Machine-learning estimates, not calculations

Compound  Theory  Remark  Work of separation [J/m^2]
tetragonal NbAs(001) grown on M-LiTa₃O₈(110)  estimated r²SCAN+rVV10  this method failed a lab check: work of separation  1.7
body-centered cubic W(111) grown on cubic LaRu₂(100)  estimated r²SCAN+rVV10  -  4.9
B2 TbZn(100) grown on anti-K2NiF4-type Ca₄P₂O(001)  estimated r²SCAN+rVV10  this method failed a lab check: work of separation  1.4
hexagonal close-packed Os(0001) grown on orthorhombic Sr₂Si(010)  estimated r²SCAN+rVV10  this method failed a lab check: work of separation  2.8
R3m InSe(0001) on P-421m BaSe3(101)  estimated r²SCAN+rVV10  -  0.3
hexagonal Mo₂GaC(0001) grown on cubic SrMg(110)  estimated r²SCAN+rVV10  -  2.4
I4/mcm Ta2Si(101) on Im-3m Li(100)  estimated r²SCAN+rVV10  -  2.2
cubic GaAs(111)A grown on trigonal MgO₂H₂(0001)  estimated r²SCAN+rVV10  -  0.4
tetragonal Pt₂Si(101) grown on α-GaF₃(01-12)  estimated r²SCAN+rVV10  this method failed a lab check: work of separation  0.5
monoclinic MoTe₂(001) grown on wurtzite CuI(10-10)  estimated r²SCAN+rVV10  this method failed a lab check: work of separation  0.2
rhombohedral LiPb(11-20) grown on orthorhombic YGe(001)  estimated r²SCAN+rVV10  -  1.1
cubic MgPd(100) grown on rhombohedral Ca₂PI(10-14)  estimated r²SCAN+rVV10  this method failed a lab check: work of separation  1.6
tetragonal Ti₅Si₄(001) grown on tetragonal BaHI(001)  estimated r²SCAN+rVV10  this method failed a lab check: work of separation  0.7
Pm-3m TbHg(111) on Pm-3m Cu3Au(100)  estimated r²SCAN+rVV10  -  2.7
Pm-3n Nb3Sn(111) on Pm-3m TiRe(111)  estimated r²SCAN+rVV10  -  6.2
orthorhombic ZrPtGe(100) grown on hexagonal MoP(0001)  estimated r²SCAN+rVV10  -  4.1